Properties predicted by machine learning for real and hypothetical materials (not first-principles results):

## Ca2ZrTe3 (60-1) (C2/m)
ML-DFT-r2SCAN results
specific surface energy: 0.39 J m⁻²

## Si(001)/AuCu3 interface, with segregated Pd
ML-r2SCAN with HSE06 band edges results
remark: this method failed a lab check
electron Schottky barrier: 0.60 eV